# A fitted model's guesses for possibly hypothetical materials (not calculations)

ML-r2SCAN with HSE06 band edges gives the point defect Cu_Cd in orthorhombic Cu2CdSiTe4 (No. 31) (remark: further charges may be stable) a transition level above valence band (0/-1) of 0.0 eV.

ML-DFT-r2SCAN predicts that the (10-1) triclinic Ra3Sn3Mo2N2O12 surface (No. 1) has a surface energy of 0.6 J/m2.

ML-DFT-r2SCAN predicts that monoclinic Sr2Sc3Cu4Sb3O18 (No. 12) has a shear modulus of 80 GPa.

ML-r2SCAN+rVV10 gives amorphous La32N30Ba28Si10 oxide (remark: a learned potential made the glass) a Young's modulus of 50 GPa.

ML-DFT-r2SCAN gives a single manganese impurity atom in hexagonal Ru (No. 194) a heat of solution from its element of 0.1 eV.

ML-r2SCAN+rVV10 predicts that the ZrTe2–ML InSe interface has a unrelaxed work of separation of 0.3 J/m².

ML-r2SCAN+rVV10 predicts that a-Sb8Se86S6 (at.%) (remark: a learned potential made the glass) has a Young's modulus of 13 GPa.

ML-r2SCAN with HSE06's shift gives a-Al2O3–Nb2O5 (78 mol% Al2O3, 22 mol% Nb2O5) (remark: a learned potential made the glass; this method failed a lab check) an estimated Tauc gap of 4.4 eV.

ML-DFT-r2SCAN predicts that monoclinic Sr4ZnO5 (No. 4) has a hole mass of 5 m_e.

ML-DFT-r2SCAN gives SrCuAs2O7 (P321) (at 300 K) an isotopically pure lattice thermal conductivity of 1.5 W/(m K).

ML-DFT-r2SCAN predicts that the a-SiO2/a-HfO2 heterostructure with a ternary oxide interlayer of 75 cation% C and 25 cation% Ta (remark: a learned potential made the glass; this method failed a lab check; the HfO2 is largely crystalline) has a threshold shift of -0.51 V.

ML-r2SCAN+rVV10 gives monolayer PdSe2 on Os(0001) a unrelaxed work of separation of 3.6 J/m².

ML-DFT-r2SCAN gives Li4Mg2ScB18 (R3m) a plasma frequency of 3.5 eV.

ML-r2SCAN with hybrid band edges gives the interface between amorphous Be0.9In0.1O0.64N0.27 and GaN (remark: a learned potential made the glass; this method failed a lab check) an electron barrier of 1.2 eV.

ML-r2SCAN+rVV10 predicts that the Mg(10-10)–ML SnO interface has a unrelaxed work of separation of 0.4 J/m².

ML-r2SCAN+rVV10 gives the TaSe2–ML GaS interface a unrelaxed work of separation of 0.3 J/m².

ML-r2SCAN+rVV10 gives a-Bi2O3–TeO2–TiO2–Nb2O5 (36.1 mol% Bi2O3, 36.1 mol% TeO2, 25 mol% TiO2, 2.8 mol% Nb2O5) (remark: a learned potential made the glass) a Young's modulus of 52 GPa.

ML-DFT-r2SCAN predicts that an ErAs/CdZnTe2(001) Schottky contact has an interface energy of 0.3 J/m².

ML-DFT-r2SCAN predicts that a WIr3/ZnTe(001) Schottky contact has an interface energy of 1.7 J/m².

ML-r2SCAN with HSE06 band edges gives the point defect Eu_Y in monoclinic Y4Al2O9 (No. 14) (remark: further charges may be stable) a transition level above valence band (0/-1) of 4.2 eV.

an ML model of a dielectric-dependent hybrid + SOC predicts that the CaZrO3/AgNbO3 heterojunction, (001) orientation, at the in-plane lattice constant of NaTa0.5Sb0.5O3 (remark: this method failed a lab check) has a hole barrier from the first layer into the second of -1.3 eV.

ML-DFT-r2SCAN predicts that orthorhombic ThTa3Ti3Ni2 (No. 24) has a bulk modulus of 148 GPa.

ML-r2SCAN+rVV10 with HSE06 band edges predicts that a film of NaI(110) [Fm-3m] on ZnGa2O4(110) [Fd-3m], lattice match 2 has a valence offset (film less substrate) of 1.5 eV.

ML-DFT-r2SCAN gives the (31-1) surface of RaGa4O7 (C2/c) an ionization energy of 6.1 eV.